Estimates, from a fitted model

Columns: ML-estimated fundamental gap [electron-volts]; ML-estimated thermal conductivity [W/(m K)]; ML-estimated highest phonon frequency [cm-1]
AgPrP4O12 | 5.31 1.38 1255
Si0.97Ir0.03O2 | 4.53 6.3 1201
Ge6P | 0.68 4.77 363
Si0.95Se0.05 (space group No. 227) | 1.12 23.0 522
Sn0.94In0.06S (space group No. 62) | 1.07 1.05 281
AuCo2InN4 | 0.81 13.1 787
GdCu2.2Li0.8S3 | 2.04 1.01 409
Cs4GeLa2O13Zr3 | 4.98 1.17 781